compound & symmetry & method & lowest free-carrier plasma energy [eV] \\
\hline
GdAgGe & P-62m & ML-r²SCAN & 0.73 \\
CaNiIrGe2 & I-4m2 & ML-r²SCAN & 3.87 \\